Surrogate-model predictions

A tin–oxygen defect pair (Sn_Ga–O_Zn) in InGaZnO4 (IGZO) (No. 10) (alloy in an ordered configuration) was studied in ML-estimated HSE06 (remark: shallow levels aren't counted), where its transition level above valence band (+3/+2) equals 0.75 eV. Within ML-predicted HSE06, a hafnium–carbon defect pair (Hf_Ga–C_Ga) in beta-gallium oxide (remark: shallow levels aren't counted) is found to have a transition level above valence band (+3/+2) of 0.06 eV. A molybdenum–gallium defect pair (Mo_Al–Ga_Al) in α-alumina (No. 167) was studied in surrogate HSE06 (remark: shallow levels aren't counted), where its transition level above valence band (-2/-3) equals 7.71 eV. Within ML-predicted HSE06, a nickel–tantalum defect pair (Ni_i–Ta_Hf) in HfO2 (hafnium oxide) (No. 29) (remark: shallow levels aren't counted) is found to have a transition level above valence band (+3/+2) of 2.22 eV. A potassium–fluorine defect pair (K_i–F_O) in low quartz (silica) was studied in ML-estimated HSE06 (remark: shallow levels aren't counted), where its transition level above valence band (0/-2) equals 7.47 eV. Within ML-estimated HSE06, a hydrogen–gallium defect pair (H_i–Ga_C) in 3C-silicon carbide (No. 216) (remark: shallow levels aren't counted) is found to have a transition level above valence band (+2/+1) of 0.13 eV. A beryllium–boron defect pair (Be_Y–B_Y) in C-type yttrium oxide was studied in surrogate HSE06 (remark: shallow levels aren't counted), where its transition level above valence band (+1/0) equals 1.38 eV. Within surrogate HSE06, a nitrogen–calcium defect pair (N_i–Ca_Ga) in wurtzite gallium nitride (No. 186) (remark: shallow levels aren't counted) is found to have a transition level above valence band (0/-1) of 2.48 eV. Within ML-HSE06, interstitial Na next to interstitial vanadium (V, which isn't a vacancy) in h-BN (P63/mmc) (remark: shallow levels aren't counted) is found to have a transition level above valence band (+1/0) of 3.63 eV. Within ML-HSE06, a molybdenum–carbon defect pair (Mo_Ti–C_Sr) in antiferrodistortive strontium titanate (remark: shallow levels aren't counted) is found to have a transition level above valence band (-1/-2) of 3.1 eV. An antimony–carbon defect pair (Sb_Zn–C_O) in wurtzite zinc oxide was studied in estimated HSE06 (remark: shallow levels aren't counted), where its transition level above valence band (+1/0) equals 2.14 eV. Within surrogate HSE06, a gallium–bromine defect pair (Ga_Si–Br_N) in β-silicon nitride (remark: shallow levels aren't counted) is found to have a transition level above valence band (-1/-3) of 5.77 eV.